{"compound": "monoclinic SrSi₂O₅", "space_group": "#15", "system": "point defect N_O", "method": "ML-HSE", "remark": "further charges may be stable", "transition level above valence band (+1/0) [eV]": 1.0}
{"compound": "tetragonal Ba₃Sn₂", "space_group": "#96", "system": "point defect Nb_Sn", "method": "ML-HSE", "remark": "further charges may be stable", "transition level above valence band (+1/0) [eV]": 0.3}
{"compound": "monoclinic C₉H₅N₃", "space_group": "#14", "system": "point defect O_N", "method": "ML-r²SCAN+rVV10 with HSE06 band edges", "remark": "further charges may be stable", "transition level above valence band (+1/0) [eV]": 1.2}
{"compound": "monoclinic ordered SnTe₀.₅S₀.₅", "space_group": "#6", "system": "point defect Br_S", "method": "ML-r²SCAN+rVV10 with HSE06 band edges", "remark": "further charges may be stable", "transition level above valence band (+1/0) [eV]": 0.3}
{"compound": "tetragonal ordered Hf₀.₇₅Zr₀.₂₅O₂", "space_group": "#121", "system": "point defect Nb_Zr", "method": "ML-r²SCAN with HSE06 band edges", "remark": "further charges may be stable", "transition level above valence band (+1/0) [eV]": 4.0}
{"compound": "monoclinic IrP₂", "space_group": "#14", "system": "point defect V_P", "method": "ML-r²SCAN with HSE06 band edges", "remark": "further charges may be stable", "transition level above valence band (+1/0) [eV]": 0.6}
{"compound": "tetragonal ordered CdTe₀.₂S₀.₈", "space_group": "#119", "system": "point defect Cr_Cd", "method": "ML-HSE", "remark": "further charges may be stable", "transition level above valence band (+1/0) [eV]": 0.2}
{"compound": "As2S", "space_group": "P43212", "system": "interstitial As", "method": "ML-DD-RSH-CAM", "remark": "further charges may be stable", "transition level above valence band (+1/0) [eV]": 1.2}
{"compound": "monoclinic As₂S₃", "space_group": "#14", "system": "point defect Ge_As", "method": "ML-HSE", "remark": "further charges may be stable", "transition level above valence band (+1/0) [eV]": 1.0}
{"compound": "monoclinic Ga₃ONS₂", "space_group": "#12", "system": "point defect V_O", "method": "ML-DD-RSH-CAM", "remark": "further charges may be stable", "transition level above valence band (+1/0) [eV]": 1.8}
{"compound": "orthorhombic Ag₃AsS₄", "space_group": "#31", "system": "point defect Mg_S", "method": "ML-HSE", "remark": "further charges may be stable", "transition level above valence band (+1/0) [eV]": 0.8}
{"compound": "tetragonal LuOBr", "space_group": "#129", "system": "point defect Cl_O", "method": "ML-HSE", "remark": "further charges may be stable", "transition level above valence band (+1/0) [eV]": 5.2}
{"compound": "triclinic C₁₂H₉Br₃N₂Zn", "space_group": "#2", "system": "point defect V_N", "method": "ML-r²SCAN with HSE06 band edges", "remark": "further charges may be stable", "transition level above valence band (+1/0) [eV]": 0.8}
{"compound": "cubic ordered ZnTe₀.₇₅Se₀.₂₅", "space_group": "#215", "system": "point defect Se_Zn", "method": "ML-DD-RSH-CAM", "remark": "further charges may be stable", "transition level above valence band (+1/0) [eV]": 0.4}
{"compound": "hexagonal ordered Ga₀.₂₅Al₀.₇₅N", "space_group": "#186", "system": "point defect Hᵢ", "method": "ML-HSE", "remark": "further charges may be stable", "transition level above valence band (+1/0) [eV]": 3.2}
{"compound": "H11C15N9", "space_group": "Pc", "system": "interstitial H", "method": "ML-HSE", "remark": "further charges may be stable", "transition level above valence band (+1/0) [eV]": 2.0}
{"compound": "orthorhombic BaLu₂O₄", "space_group": "#62", "system": "vanadium-for-lutetium substitution", "method": "ML-HSE", "remark": "further charges may be stable", "transition level above valence band (+1/0) [eV]": 2.3}
{"compound": "orthorhombic Ag₂Zr(SeO₃)₂F₂", "space_group": "#64", "system": "point defect N_O", "method": "ML-HSE", "remark": "further charges may be stable", "transition level above valence band (+1/0) [eV]": 0.5}
{"compound": "orthorhombic Lu₂W₃O₁₂", "space_group": "#60", "system": "point defect Lu_W", "method": "ML-HSE", "remark": "further charges may be stable", "transition level above valence band (+1/0) [eV]": 2.3}
{"compound": "Mg3O2S", "space_group": "P3", "system": "N on S's site", "method": "ML-HSE", "remark": "further charges may be stable", "transition level above valence band (+1/0) [eV]": 0.7}
{"compound": "melilite-type Ba₂MgGe₂O₇", "system": "point defect Cr_Ge", "method": "ML-r²SCAN with HSE06 band edges", "remark": "further charges may be stable", "transition level above valence band (+1/0) [eV]": 2.7}
{"compound": "Y2Pb2O7", "space_group": "P-1", "system": "O vacancy", "method": "ML-DD-RSH-CAM", "remark": "further charges may be stable", "transition level above valence band (+1/0) [eV]": 2.5}
{"compound": "cubic ordered GaAs₀.₈₇₅P₀.₁₂₅", "space_group": "#216", "system": "point defect O_P", "method": "ML-DD-RSH-CAM", "remark": "further charges may be stable", "transition level above valence band (+1/0) [eV]": 0.9}
{"compound": "Rh2WO6", "space_group": "P42/mnm", "system": "Cl on O's site", "method": "ML-HSE", "remark": "further charges may be stable", "transition level above valence band (+1/0) [eV]": 1.4}